# Surrogate-model predictions for known or invented materials

Compound & Symmetry & System & Method & Surface energy [J/m2] \\
\hline
Ta3V3Fe2Mo3W & Cm & (100) surface & ML-PBEsol & 3.22 \\
Ag$_7$CuAl$_8$Se$_8$S$_8$ ($\bar{1}$11) surface & P1, triclinic & - & ML-r2SCAN & 0.48 \\